We used a machine-learned model to estimate what the named method would give for every value below; these are not calculations or measurements. Some random noise has been added.

Applied to interstitial Al at the interface of amorphous Nb0.9Ti0.1O2.45 on SiGe(001) (remark: an idealized interface; a learned potential made the glass), estimated r2SCAN gives the segregation energy per dopant atom as -5.20 eV.
With the estimated r2SCAN functional, the solute segregation energy (energy with the dopant at its preferred interface site less that with it in the semiconductor) for S occupying one Si site at an interface site in the Ti2Cu3/Si(110) stack (remark: an idealized interface) works out to -2.9 eV.
The segregation energy obtained with estimated r2SCAN for interstitial Cl at the plane of contact between amorphous Al0.8Y0.2O1.5 and Ge(001) (remark: an idealized interface; a learned potential made the glass) is -3.7 eV.
With exchange and correlation described by estimated r2SCAN, the interfacial dopant segregation energy for the Cd/Si(001) interface with an extra Pd atom between lattice sites (remark: an idealized interface) is -2.3 eV.
If estimated r2SCAN is used for one Ru atom in an interstitial position at the boundary between Si(001) and a film of amorphous Al2O3 (remark: an idealized interface; a learned potential made the glass), the resulting dopant segregation energy is 0.0 eV.
Method: estimated r2SCAN; property: dopant segregation energy (positive if the dopant prefers the semiconductor interior to every interface site); structure: the RhGe/Si(001) heterointerface hosting the Cu interstitial (remark: an idealized interface); value: -1.5 eV.
Using estimated r2SCAN, we find that the interface segregation energy (referenced to the dopant inside the semiconductor, negative if the best interface site attracts it) for a single Mn interstitial at the interface between Ti2AlC and Ge(001) (remark: an idealized interface) is -3.37 eV.
Within estimated r2SCAN, the segregation energy (best interface site versus semiconductor bulk, negative values favour pile-up) for the amorphous Y0.9Hf0.1O1.55/SiGe3(001) interface with the Pd_i defect (remark: an idealized interface; a learned potential made the glass) comes to -0.4 eV.
Density functional theory with estimated r2SCAN puts the best-site segregation energy (interface minus semiconductor interior) for interstitial Hf placed at the ScGe (CrB type)-on-SiGe(110) interface (remark: an idealized interface) at about -1.7 eV.
